Crystal  Space group  System  Theory  Result
Nb2MoBC2  Cmcm  (110) surface  ML-RPBE  adsorption energy of OOH by RPBE 2.48 eV
Pt<sub>2</sub>Au<sub>2</sub>Zn<sub>3</sub> (131)  #12  -  ML-RPBE  adsorption energy of O by RPBE 1.24 eV
(111) AlCl4 surface  C2/m, monoclinic  -  ML-BEEF-vdW, on RPBE's structures  adsorption energy of CO by BEEF-vdW -0.21 eV
orthorhombic Ni<sub>3</sub>Sb (010)  -  -  ML-RPBE  adsorption energy of H by RPBE -0.57 eV